Estimates, from a fitted model

# ML-estimated mean atomic volume [Å³ per atom]; ML-estimated Debye temperature [K]; ML-estimated thermal conductivity [W/(m K)]
Au5Rb3F, 26.2 130 17.7
Co2HoB2N, 10.43 490 21.2
Fe3GdB2, 11.74 480 14.4
In4Pt3Te2, 22.4 180 8.1
ZnH8C6S2N4Br2, 13.77 210 1.58
Na2SiH6O6, 9.51 460 1.45
CeK8Si6O18, 15.85 410 2.34
VLi2Cl7, 22.6 210 1.00